Estimates from a network trained on simulations for materials that may not exist (not simulated directly):

[ML-DFT-r2SCAN] tetragonal titanium palladium antimonide TiPd2Sb (P4/mmm): shear modulus G = 38.4 GPa
[ML-HSEsol] LiThAgAs2 (P3m1): total (electronic + ionic) dielectric constant = 21.5